Surrogate-model predictions for materials that may not exist.

ML-r2SCAN+rVV10 gives Ti2AlN (0001)/AlF3 (10-11) (remark: this method failed a lab check) an interfacial work of separation of 1.79 J m⁻².
ML-r²SCAN gives the (100) face of Ba4O18Ra2Ru3Tm2Y (Fm-3m) (remark: 4f levels left out) an ionisation energy of 3.51 eV.
ML-HSE06 predicts that Sc2GeS5 (C2/m) has a predicted E_g of 2.35 eV.
ML-r2SCAN on a learned potential's paths gives v(Au) migration in AuW2 (P-31m) (path: the easiest) an activation energy for migration of 0.96 eV.
ML-r²SCAN predicts that the (112) face of HfSb4Ta (Cm) has an electron work function of 4.53 eV.
ML-r2SCAN+rVV10 gives Ba12O3Ra6S5Se10 (C2/m) a conduction-band effective mass of 0.56 m0.
ML-r²SCAN predicts that KO12Sn2V3 (C2) has an incompressibility of 53 GPa.
ML-r²SCAN predicts that Be3Ru deposited on amorphous ZrO2 (remark: a learned potential made the glass; this method failed a lab check) has a Φ_m,eff of 3.76 eV.
ML-r2SCAN+rVV10 gives the (110) face of In2O4Pd (Immm) a surface energy per unit area of 1.28 J m⁻².
ML-r²SCAN predicts that amorphous 58.6SiO2–36.6SrO–4.7Sc2O3 (mol%) (remark: a learned potential made the glass) has a form. energy of -3.17 eV/atom.
ML-r²SCAN gives Cs3V4O12 (P1) (remark: without LO-TO splitting) a maximum zone-center phonon frequency (no LO-TO splitting) of 1019 1/cm.
ML-r2SCAN+rVV10 gives HfB12 (110)/NaYS2 (0001) (remark: this method failed a lab check) an interfacial work of separation of 0.80 J m⁻².
ML-r2SCAN with HSE06 band edges gives a missing Si atom (v(Si)) in O20Ru4Si5 (P1) (in the growth limit that most favours this defect) (remark: further charges may be stable) a formation energy (E_F = E_g/2) of 5.13 eV.
ML-r²SCAN gives Ti3Pt5 on InAlAs2(110) an interfacial energy σ of 0.82 J m⁻².
ML-r²SCAN predicts that crystalline Be deposited on amorphous SiO2 (remark: a learned potential made the glass; this method failed a lab check) has a Φ_m,eff of 4.22 eV.
ML-r²SCAN predicts that In2La6Sc (C2/m) has an intrinsic resistivity at 300 K of 152 μΩ cm.
ML-HSE06+SOC predicts that the Zn0.4375Hg0.5625Se–Cd0.3125Hg0.6875Se heterointerface, strained to InP (001) (remark: this method failed a lab check) has a VBM of Hg0.5625Zn0.4375Se relative to Hg0.6875Cd0.3125Se of -0.19 eV.
ML-r²SCAN predicts that InPdPt2 (P4/mmm) has an incompressibility of 196 GPa.
ML-r2SCAN+rVV10 predicts that Pm-3m PbTiO3(100) on P-31m CaSb2O6(10-12) (remark: this method failed a lab check) has an interfacial work of separation of 1.48 J m⁻².
ML-r²SCAN gives a neutral Te vacancy in MgZn3Te4 (I-42m) (Te-rich) an E_form of 3.59 eV.
ML-r2SCAN+rVV10 gives S8Ta5 (C2/m) an ω_p of 1.82 eV.
ML-HSE06 predicts that Sn on Si's site in GeSi9C10 (Pmm2) (remark: further charges may be stable) has a (+/0) donor level above the valence band of 0.04 eV.
ML-HSE06 gives the (0001) face of Ag3Ge2NaO6 (P6_3/mcm) (from the bulk band edges) an ionisation energy of 3.89 eV.
ML-HSE06+SOC gives the Al0.5In0.5P–In0.125Ga0.875P0.875Sb0.125 heterointerface, strained to GaAs0.5P0.5 (110) (remark: this method failed a lab check) a VBM of In0.5Al0.5P relative to In0.125Ga0.875P0.875Sb0.125 of -0.54 eV.